Surrogate-model predictions

Compound, Space group, System, Functional, Remark, Result
β-Ga2O3, -, Fe on Ga's site next to Fe on Ga's site, surrogate HSE06, -, complex binding energy for total charge +1 0.13 eV
α-quartz SiO2, -, first-neighbour pair formed by Mg at a site normally held by Si and Re on the Si sublattice, estimated HSE06, -, binding energy for E_F pinned at mid-gap 2.39 eV
4H-SiC, -, interstitial N beside a Co_i interstitial, estimated HSE06, -, binding energy associated with Co_i(+1) + N_i(-1) → Co_i–N_i(0) 1.89 eV
monoclinic HfO2, P21/c, La on Hf's site next to P on Hf's site, ML-predicted HSE06, -, association energy for La_Hf(-1) + P_Hf(-3) → La_Hf–P_Hf(-4) -0.06 eV
zinc-blende ZnS, F-43m, vacancy left by a missing Zn atom and C on the S sublattice side by side, ML-estimated HSE06, -, neutral binding energy 2.27 eV
sapphire (Al2O3), -, Br_O substitution paired with fluorine in place of one oxygen atom, ML-HSE06, shallow levels aren't counted, ε(0/-2) referenced to the valence band edge 7.55 eV
rutile SnO2, -, "extra, interstitial copper atom beside titanium replacing a tin atom", estimated HSE06, -, E_B (neutral) 0.43 eV
monoclinic ZrO2, P21/c, vacancy of O next to a vacancy of Zr, ML-HSE06, -, neutral complex dissociation energy 5.96 eV
"crystalline InGaZnO4, with Ga and Zn ordered in rows", -, Mn on Ga's site next to interstitial In, surrogate HSE06, -, binding energy (positive if they attract) (between neutral defects) 0.63 eV
bixbyite In2O3, -, nearest-neighbour pair of the Ca-on-In substitution and Ca on the In sublattice, surrogate HSE06, -, binding energy of the neutral pair 0.9 eV
diamond cubic Si, -, Ag replacing a Si atom next to a N_i interstitial, ML-estimated HSE06, -, defect-pair binding energy for Ag_Si(0) + N_i(0) → Ag_Si–N_i(0) 1.45 eV
TiO2, I41/amd, "migration of interstitial fluorine, anatase, charge -1", ML-predicted r2SCAN, -, energy barrier for diffusion (excluding formation) 0.58 eV
w-AlN, -, Te_N-Co_i pair, ML-predicted HSE06, -, reaction energy gain for Te_N(0) + Co_i(-1) → Te_N–Co_i(-1) 1.12 eV
wurtzite GaN, -, nearest-neighbor pair of strontium at a gallium site and cadmium in place of one gallium atom, surrogate HSE06, -, binding energy (positive if they attract) (Fermi level at the valence band's top) 0.34 eV
ZrSiO4, I41/amd, Ag on Si's site next to In on Zr's site, ML-HSE06, shallow levels aren't counted, energy of the +1/0 transition above the valence band top 0.28 eV
zinc-blende GaAs, -, C on As's site next to In on Ga's site, estimated HSE06, -, binding energy (Fermi level at the conduction band's bottom) 0.07 eV
HfZrO4, Pc, "Ge replacing a Zr atom paired with an extra, interstitial H atom, an ordered alloy", ML-HSE06, -, binding energy (positive if they attract) (Ge_Zr(0) + H_i(+1) → Ge_Zr–H_i(+1)) 0.41 eV
zinc-blende CdTe, -, Na occupying one Cd site and F at a site normally held by Te on neighbouring sites, estimated HSE06, -, association energy for F_Te(+1) + Na_Cd(-1) → F_Te–Na_Cd(0) 1.04 eV
CuAu-type InGaAs2, -, "nearest-neighbor pair of Sr substituting for In and substitutional Be on the Ga sublattice, an ordered alloy", ML-estimated HSE06, -, charge-conserving binding energy for Be_Ga(-1) + Sr_In(-1) + h⁺ → Be_Ga–Sr_In(-1) 0.05 eV
rutile GeO2, -, nearest-neighbour pair of the Ge vacancy and Be substituting for Ge, ML-predicted HSE06, shallow levels aren't counted, "-4/-5 level, VBM-referenced 2.73 eV"
diamond-cubic Ge, -, nearest-neighbor pair of interstitial Na and substitutional Cu on the Ge sublattice, estimated HSE06, shallow levels aren't counted, 0/-2 thermodynamic level (from VBM) 0.3 eV
β-Si3N4, -, nearest-neighbor pair of Sr on the Si site and a Sb atom occupying a Si site, ML-predicted HSE06, shallow levels aren't counted, transition level above valence band (0/-1) 1.73 eV